Surrogate-model predictions

The P_Co–V_Co complex in hcp Co was studied in ML-r2SCAN, where its migration barrier equals 0.86 eV.
The +1 state of As on the Se site paired with a Se vacancy in zinc-blende ZnSe was studied in estimated r2SCAN, where its diffusion barrier equals 1.62 eV.
Within surrogate r2SCAN, W(i) carrying total charge +1 in Cu2O in Pn-3m (cuprite) is found to have a hopping barrier for long-range diffusion of 0.89 eV.
S_O–V_O pair [0] in SnO2 in P42/mnm (rutile) was studied in ML-HSE06, where its hopping barrier for long-range diffusion equals 3.11 eV.
Within ML-predicted r²SCAN, vacancy-mediated vanadium diffusion on the C sublattice in cubic C (carbon) in #227 (diamond-cubic, q = -1) is found to have a migration barrier of 7.48 eV.
Within ML-estimated HSE06, substitutional Br on the O sublattice diffusing with a O vacancy with charge +1 in α-quartz SiO2 is found to have a migration barrier of 4.99 eV.
Within ML-r2SCAN, Sb(i)(-1) in rhombohedral YOF is found to have a rate-limiting migration barrier of 1.25 eV.
Within ML-predicted r2SCAN, migration of interstitial Si in ZnS in F-43m (zinc-blende, charge 0) is found to have a diffusion barrier of 0.84 eV.
Vacancy-mediated nickel diffusion in Y2O3 in Ia-3 (bixbyite, on Y's site, paired with a vacancy of Y, charge +4) was studied in estimated HSE06, where its migration barrier equals 3 eV.
Within estimated HSE06, the interstitial Bi atom [+3] in La2O3 in P-3m1 (hexagonal) is found to have a long-range migration barrier of 1.35 eV.
Within estimated r2SCAN, Si-site Mn with an adjacent Si vacancy in NiSi (orthorhombic) is found to have a migration enthalpy of 1.74 eV.
Nb migration by the interstitial mechanism in HfSiO4 in I41/amd (zircon-type, charge +5) was studied in ML-estimated HSE06, where its diffusion barrier equals 1.22 eV.
The +5 state of the Ta interstitial in LaAlO3 (rhombohedral) was studied in ML-estimated r2SCAN, where its migration energy equals 3.81 eV.
Mobile interstitial Ta with charge +2 in fluorite CaF2 was studied in ML-estimated HSE06, where its kinetic barrier to long-range diffusion equals 2.2 eV.
Within ML-predicted r2SCAN, Cr migration by the interstitial mechanism in Si in Fd-3m (diamond-cubic, charge 0) is found to have a hopping barrier for long-range diffusion of 1 eV.
Zr hopping via vacancies in GaP in F-43m (zinc-blende, on Ga's site, paired with a vacancy of Ga, charge -2) was studied in ML-estimated r2SCAN, where its migration barrier equals 2.16 eV.
Bi_i in the +1 charge state in HfO2 (polar orthorhombic) was studied in surrogate r2SCAN, where its migration barrier equals 1.53 eV.
Within ML-estimated HSE06, vacancy-assisted Mg on Si sites (with V_Si) with charge +2 in 4H-SiC is found to have a migration energy of 5.1 eV.
Pt(i) in the 0 charge state in zinc-blende BAs was studied in surrogate r2SCAN, where its energy barrier for diffusion (excluding formation) equals 1.29 eV.
Fe atom at an interstitial site with charge +1 in BeO in P63mc (wurtzite) was studied in ML-estimated r2SCAN, where its rate-limiting migration barrier equals 0.92 eV.
Interstitial Se diffusion in TiO2 in P42/mnm (rutile, charge +2) was studied in ML-HSE06, where its hopping barrier for long-range diffusion equals 1.07 eV.
Within ML-estimated r2SCAN, mobile interstitial W with charge +3 in zinc-blende GaAs is found to have a migration barrier of 1.69 eV.
Br interstitial, q = +3 in MgO in Fm-3m (rock-salt) was studied in surrogate HSE06, where its energy barrier for diffusion (excluding formation) equals 2.43 eV.
Te_O + V_O complex in the -2 charge state in bixbyite Sc2O3 was studied in ML-predicted r2SCAN, where its hopping barrier for long-range diffusion equals 3.52 eV.
Mn hopping via vacancies in ZrO2 in P21/c (monoclinic, on Zr's site, paired with a vacancy of Zr, charge -4) was studied in ML-estimated r2SCAN, where its kinetic barrier to long-range diffusion equals 2.67 eV.
As atom at an interstitial site in charge state -1 in Y3Al5O12 in Ia-3d (garnet) was studied in estimated r2SCAN, where its migration barrier equals 0.64 eV.
Within estimated r2SCAN, Zr_int in the 0 charge state in CdTe in F-43m (zinc-blende) is found to have a diffusion barrier of 1.09 eV.
The -4 state of Sr on the Ge site paired with a Ge vacancy in Ge in Fd-3m (diamond-cubic) was studied in ML-predicted r2SCAN, where its migration enthalpy equals 2.1 eV.
Within ML-estimated r2SCAN, diffusing B interstitials in charge state +3 in zinc-blende ZnTe is found to have a migration barrier of 0.88 eV.
Interstitial Ta atoms in charge state 0 in YF3 (orthorhombic) was studied in ML-estimated r2SCAN, where its migration energy equals 1.02 eV.
Within surrogate r2SCAN, interstitial Au with charge +1 in InP in F-43m (zinc-blende) is found to have a migration barrier of 0.63 eV.
Within ML-estimated r2SCAN, interstitial Te atoms carrying total charge +2 in Al2O3 in R-3c (corundum) is found to have a migration barrier of 2.36 eV.